ZnHfAs₂O₆ (space group P1, No. 1) by ML-r²SCAN (remark: without LO-TO splitting) => highest-frequency Γ mode without LO–TO splitting 837 cm^-1
Ca2(Se2O5)(SeO3) (space group P-1) by ML-r²SCAN (remark: without LO-TO splitting) => highest-frequency Γ mode without LO–TO splitting 888 cm^-1
Sr₂LaGaO₅ (space group Fmmm, No. 69) by ML-r²SCAN (remark: without LO-TO splitting) => highest-frequency Γ mode without LO–TO splitting 722 cm^-1
MnSe₃O₉ (space group Cc, No. 9) by ML-r2SCAN+U (remark: without LO-TO splitting) => highest-frequency Γ mode without LO–TO splitting 943 cm^-1